A fitted model's guesses.

When trigonal PtSe2 (0001) on top of monoclinic BiVO4 (010) is calculated with ML-r²SCAN+rVV10 (remark: this method failed a lab check), the W_sep is 0.35 J m-2. When monolayer WSi2N4 on Nb2CS2 is calculated with ML-r²SCAN+rVV10 with HSE06 band edges (remark: this method failed a lab check), the Schottky barrier to the conduction band is 2.37 eV. When a rhombohedral Bi3Se4 (0001)/tetragonal LaOBr (001) stack is calculated with ML-r²SCAN+rVV10 with HSE06 band edges (remark: this method failed a lab check), the Schottky barrier to the conduction band is 2.13 eV. We ran ML-r²SCAN and r²SCAN+rVV10 on CaSnOSe in Pnma and found that its low-frequency dielectric constant is 18.3. We ran ML-r²SCAN+rVV10 on the (100) surface of KPo4Te3 in Pm-3m and found that its vacuum work function is 4.41 eV. When amorphous Te43Hf37Cu20 oxide is calculated with ML-r²SCAN+rVV10 (remark: a learned potential made the glass), the tensile modulus is 71 GPa. We ran ML-r²SCAN with HSE06 band edges on magnesium on the aluminum site (MgAl) in ordered AgIn0.5Al0.5O2 in P-3m1 (remark: further charges may be stable) and found that its (0/-) level relative to the valence band maximum is 0.29 eV. We ran ML-HSE06 hybrid DFT on La7IrCl12 in R-3 and found that its estimated E_g is 0.50 eV. We ran ML-r2SCAN meta-GGA on AlNi12Ti3 in P4/mmm and found that its ħω_p is 2.16 eV. When amorphous Sn50Al47Ta3 oxide is calculated with ML-r2SCAN meta-GGA (remark: a learned potential made the glass), the DC dielectric constant is 12.3. When a (11-20)-oriented surface of Ni3H4 in R3 is calculated with ML-GGA-PBEsol, the surface energy σ is 1.13 J m-2. When MgPtRuFe in F-43m is calculated with ML-r2SCAN meta-GGA, the heat of formation is -0.32 eV/atom. When β-Al0.5In0.5GaO3/β-Al0.5In0.25Ga1.25O3 on β-Al0.75In0.5Ga0.75O3(010) is calculated with an ML model of a dielectric-dependent hybrid + SOC (remark: this method failed a lab check), the conduction band discontinuity ΔE_c (positive if higher in the second layer) is 0.28 eV. We ran ML-r2SCAN meta-GGA on Zr7S4 in P21212 and found that its room-temperature resistivity is 205 uOhm cm. We ran ML-r2SCAN meta-GGA on Al2GaRhSc3Ge2 in Amm2 and found that its room-temperature resistivity is 42.4 uOhm cm. We ran ML-r²SCAN+rVV10 on Ba4SbPO in Cmcm and found that its average electron effective mass is 0.32 mₑ.